- C<sub>13</sub>H<sub>14</sub>N<sub>4</sub>O<sub>5</sub> (space group P-1, no. 2): ML-HSE06 predicted band-gap energy 2.92 eV
- YRhSi2 (space group Cmcm), (100) surface: ML-r2SCAN work function φ 4.14 eV
- Rb3(HSeO4)(SeO4) (space group P21/m), (001) surface, from the bulk band edges: ML-r2SCAN ionization potential (IP) 6.29 eV
- Cmcm ZrSi<sub>2</sub>(010)/P-4m2 AlInP<sub>2</sub>(112) [zincblende (110)]: ML-r²SCAN+rVV10 with HSE06 band edges (remark: this method failed a lab check) barrier height Φ<sub>Bn</sub> 1.10 eV